Machine-learning estimates, not calculations

According to estimated HSE06, Lu occupying one Hf site directly beside a single Be interstitial in monoclinic HfO2 has a binding energy (positive if they attract) (Fermi level at the conduction band's bottom) of -0.19 eV. According to ML-estimated HSE06, Lu on the Al sublattice with the Cu_i defect as its nearest neighbour in alpha-Al2O3 (R-3c) has a Fermi-level-dependent binding energy at the conduction band's bottom of 0.86 eV. At the estimated HSE06 level, Ga on Si's site next to vanadium (V, which isn't a vacancy) on Si's site in 4H-SiC (P63mc) shows a binding energy (positive if they attract) (between neutral defects) of 1.47 eV.